formula & symmetry & theory & density [g/cm³] \\
\hline
TiHf$_6$Nb & Amm2 & ML-r²SCAN & 12.0 \\
KNaS3 & P21 & ML-r²SCAN & 2.09 \\
Co$_3$SnB & Pm$\bar{3}$m & ML-r²SCAN & 8.79 \\
C$_8$H$_{12}$CuN$_2$O$_8$S$_2$ & P2$_1$/c & ML-r²SCAN+rVV10 & 2.03 \\
BaAg$_2$SiSeO$_3$ & Cm & ML-r²SCAN+rVV10 & 6.00 \\
ScAgTe$_2$ & P$\bar{3}$m1 & ML-r²SCAN+rVV10 & 6.54 \\
Pb7Mn2Si6O21 & R32 & ML-r²SCAN & 6.42 \\
Cu$_2$MgGa & P4/mmm & ML-r²SCAN & 6.55 \\